Estimates, from a fitted model

Columns: ML-estimated point of fusion [K]; ML-estimated formation enthalpy [eV/atom]; ML-estimated coefficient of thermal conductivity [W/(cm K)]; ML-estimated θ_D [K]
P4O [R-3m] 790 -0.51 0.066 324
VClF6 310 -2.08 0.0124 210
KCl₀.₂Br₀.₈ 990 -2.08 0.0281 179
SrBiAgTe₃ 1100 -0.71 0.00497 166
MnSnPd 1200 -0.41 0.171 227
HfSb 2000 -0.73 0.132 254
AgBi(BSe3)2 910 -0.23 0.0077 179
Rb3BiCl6 820 -1.74 0.00472 147
BaCd₂ 890 -0.32 0.101 153
Dy₂₆Os₈In₉ 1500 -0.49 0.0111 207
SnCl₄ 290 -1.07 0.0125 135
KCl₀.₉₈Br₀.₀₂ [#225] 1000 -2.27 0.0496 227
TmCd₃I₉ 760 -0.92 0.00431 116
SiZn2 990 -0.06 0.085 413
KFe₂ 910 0.28 0.119 218
Er0.8Lu0.2 1700 -0.10 0.099 183